Rough figures, taken from calculations and perturbed at random.

The value we adopt for the approximate HSE06 energy of the highest-lying transition state in which the impurity atom moves of Ge-vacancy-assisted migration of Ge-site Si in GeO<sub>2</sub> (germanium(IV) oxide) (#136, rutile, q = -4) is 1.77 eV.
If approximate r2SCAN is used for Ga on Hf's site next to N on O's site in HfZrO4 (Pc, an ordered alloy) (remark: Ga_Hf–N_O(+6) may not be converged), the resulting metastable ε(6+/5+) − E<sub>v</sub> is -0.3 eV.
The approximate HSE06+SOC ΔE<sub>c</sub> (In<sub>0.6875</sub>Ga<sub>0.3125</sub>As relative to In<sub>0.375</sub>Al<sub>0.625</sub>As) for In0.375Al0.625As/In0.6875Ga0.3125As on InP(001) is about -0.8 eV.
This section concerns largely disordered BeTa on amorphous Al2O3 with 7 O/nm² between them (remark: a learned potential made the glass), whose unrelaxed work of separation in approximate r2SCAN is about 2.91 J/m2.
